Predictions of a model fitted to DFT for possibly hypothetical materials.

compound, space group, functional, ħω_p [eV]
orthorhombic Pr3VFe2Si6Ru6, "Cmmm, no. 65", ML-r2SCAN, 2.21